Neural-network predictions for materials that may not exist.

ML-HSE predicts that the (110) surface of Hg3OCl4 (P213) (from the bulk band edges) has an IP of 8.1 eV.
ML-r²SCAN gives HfMg2N4Zn (No. 10) a plasma frequency of 3.0 eV.
ML-RPBE predicts that the (001) surface of Hf2Ga (I4/mmm) has a hydrogen adsorption energy calculated with the RPBE functional of -0.5 eV.
ML-r2SCAN+rVV10 gives Al4KNa3O16Si4 (No. 4) a ΔH_f of -3.0 eV atom⁻¹.
ML-r2SCAN+rVV10 predicts that CsRbAs (R-3m) (temperature: 300) has an isotopically pure average lattice thermal conductivity at 300 K (r2SCAN, BTE) of 0.4 W/mK.
ML-HSE06 on a learned potential's paths predicts that magnesium diffusion via vacancies in Be2GeMgO10P2 (No. 2) (ion charge: 2, path: the easiest) has a migration energy of 1.9 eV.
ML-r²SCAN gives amorphous Fe54Nb22B24 (remark: a learned potential made the glass) an E_form of 0.0 eV atom⁻¹.
ML-r2SCAN on a learned potential's paths gives oxygen diffusion via vacancies in O8PbTi3 (No. 3) (ion charge: -2, path: the easiest) a migration energy of 1.1 eV.
ML-r2SCAN+rVV10 gives Sr3SnSe4 (P4/mmm) an isotopically pure average lattice thermal conductivity at 300 K (r2SCAN, BTE) of 3.0 W/mK.
ML-r²SCAN predicts that a-SiO2/GeO_x/a-HfO2 (3.6×10¹⁴ Ge atoms/cm² in the interlayer) (remark: a learned potential made the glass; this method failed a lab check; the HfO2 is largely crystalline) has a change in threshold voltage of -0.06 V.
ML-r²SCAN predicts that the (10-10) surface of Bi4O3Sb2Se6 (No. 159) has an IP of 5.3 eV.
ML-r2SCAN+rVV10 gives the (001) surface of RbV3O8 (P21/m) an IP of 6.1 eV.
ML-r²SCAN gives the (010) surface of Fe5SiZn2 (No. 7) a surface energy γ of 1.8 J m-2.
ML-r2SCAN+rVV10 with HSE06 band edges predicts that cubic beryllium sulfide (110) on tetragonal copper gallium sulfide (101) has a valence band lineup (film measured from the substrate) of -1.4 eV.
ML-r2SCAN+rVV10 predicts that MgRb2SnTe4 (No. 121) has a shear modulus of elasticity of 12 GPa.
ML-r2SCAN+rVV10 with HSE06 band edges predicts that R-3m PdCoO2(0001) on R-3m GeSb2Te4(0001) (remark: this method failed a lab check) has a Φ_Bn of 0.0 eV.
ML-r²SCAN predicts that the BaCu/amorphous hafnium silicate interface (remark: a learned potential made the glass) has an unrelaxed W_sep of 2.2 J m-2.
ML-r²SCAN predicts that Sc and Co on each other's sites in ScCoSiNi (P1) (charge: 0) has an antisite pair formation energy (nearby sites) of 2.4 eV.
ML-r²SCAN gives ClGdO3Se (No. 62) (T = 300 K) a lattice thermal conductivity κ_pure of isotopically pure material of 1.6 W/mK.
ML-r²SCAN predicts that CaO4Rh2 (No. 62) has a shear modulus of elasticity of 89 GPa.
ML-HSE predicts that Cs2Mo3O12Th (No. 166) has a predicted E_gap of 4.2 eV.
ML-r²SCAN predicts that Y2GeO5 (P-1) has a predicted E_gap of 4.5 eV.
ML-r2SCAN+rVV10 gives Cl4SrZn (No. 88) an isotopically pure average lattice thermal conductivity at 300 K (r2SCAN, BTE) of 1.4 W/mK.
ML-HSE06 with spin–orbit coupling predicts that the junction between GaP0.4375Sb0.5625 and Zn0.6875Cd0.3125Se0.5625Te0.4375, coherently strained to (001)-oriented InP (remark: this method failed a lab check) has a valence band lineup (first layer measured from the second layer) of 0.7 eV.
ML-r2SCAN+rVV10 with HSE06 band edges gives selenium-site nickel in PSScSe3 (No. 2) (Δμ at the growth limit of lowest defect ΔH_f) (remark: further charges may be stable) a defect formation energy with E_F halfway between the VBM and CBM of 1.8 eV.
ML-r2SCAN+rVV10 with HSE06 band edges predicts that mercury-site lithium in HgSe3Zn2 (No. 9) (remark: further charges may be stable) has an acceptor ionization energy (0/-1) of 0.0 eV.
ML-r2SCAN+rVV10 with HSE06 band edges gives a phosphorus-site vacancy in AsCs3P6Rb8Sn3 (No. 166) (remark: further charges may be stable) an acceptor ionization energy (0/-1) of 1.3 eV.
ML-r²SCAN gives B4Li6O10Zn (No. 2) (remark: without LO-TO splitting) a top zone-centre optical mode of 1457 1/cm.
ML-r2SCAN+rVV10 with HSE06 band edges gives trigonal magnesium bromide (0001) on ferroelectric orthorhombic zirconia(100), fit 2 a valence band lineup (film measured from the substrate) of 0.4 eV.
ML-r²SCAN predicts that Cu and Ga on each other's sites in ScCu2Ga (Fm-3m) (charge: 0) has an antisite pair formation energy (nearby sites) of 1.0 eV.
ML-r2SCAN with HSE06 band edges predicts that a silver-on-cadmium antisite defect in Ag2CdO4 (No. 88) (remark: further charges may be stable) has a trap level E_t − E_v (+1/0) of 1.0 eV.
ML-r2SCAN+rVV10 gives C23H29O4Sb (No. 1) a predicted E_gap of 3.7 eV.